Ta(110) coating on SrO-ended SrTiO3(001) by ML-r2SCAN+rVV10 with HSE06 band edges => n-type barrier height -0.10 eV
Mn2SmSi4 (Immm, orthorhombic) by ML-r2SCAN, quasi-harmonic to first order => α_V/3 at 300 K (r2SCAN) 12.0 10⁻⁶/K